Surrogate-model predictions:

Fe2CoTeSe3 (space group No. 198), neutral vacancy on the selenium sublattice (V(Se)), selenium-rich environment by ML-r²SCAN+rVV10 => defect formation enthalpy ΔHf 2.5 eV
Bi3TeSe6 (space group P21/m) by ML-r²SCAN+rVV10 => estimated band gap Eg 0.0 eV
La2SrTiO6 (space group P21/c), (10-1) surface, from the bulk band edges by ML-DFT-r2SCAN => valence band maximum below the vacuum level 5.3 eV
CsLiTiO3 (space group Cmcm) by ML-DFT-r2SCAN => static relative permittivity 13
Hf4CoPd (space group No. 124), (101) slab by ML-DFT-r2SCAN => surface energy σ 2.0 J/m²
a-Ga13Si10Se77 by ML-r²SCAN+D3 (remark: a learned potential made the glass) => energy of formation per atom -0.3 eV/atom
a-Si0.55Mg0.42Ti0.03O1.354N0.15 by ML-DFT-r2SCAN (remark: a learned potential made the glass) => energy of formation per atom -2.7 eV/atom
NaLaSiO4 (space group No. 62) by ML-DFT-r2SCAN => modulus of rigidity (G) 40 GPa